Compound & Symmetry & System & Functional & Remark & Trap level Et − Ev (−1/0) [eV] \\
\hline
Cu2ZnSnS4 & No. 31 & As substituting for S & ML-r²SCAN with HSE06 band edges & further charges may be stable & 0.55 \\
K2Au2SnS4 & No. 2 & Mn substituting for Sn & ML-hybrid DFT (HSE06) & further charges may be stable & 0.87 \\
ScRhF6 & R-3 & F vacancy & ML-hybrid DFT (HSE06) & further charges may be stable & 3.99 \\
Cr2SeS2 & No. 71 & P substituting for Cr & ML-hybrid DFT (HSE06) & further charges may be stable & 1.30 \\
SiSe2 & P21/c & N on Se's site & ML-DD-RSH-CAM & further charges may be stable & 1.17 \\
Dy2MoO6 & No. 13 & Nb substituting for Mo & ML-hybrid DFT (HSE06) & further charges may be stable; 4f levels left out & 0.96 \\
AgAl3As2Se2 & No. 115 & Ag vacancy & ML-r²SCAN+rVV10 with HSE06 band edges & further charges may be stable & 0.17 \\
Zn2GeSiN4 & No. 82 & Ru substituting for Zn & ML-hybrid DFT (HSE06) & further charges may be stable & 3.47 \\